Machine-learning estimates, not calculations

HfTe$_{2}$(0001) [P$\bar{3}$m1] on a TiO(001) [C2/m] substrate by ML-estimated r2SCAN+rVV10 -> ideal work of separation 1.1 J/m²
Pd(111) [Fm$\bar{3}$m] on a CoGe$_{2}$(110) [Cmce] substrate by ML-estimated r2SCAN+rVV10 -> ideal work of separation 3.7 J/m²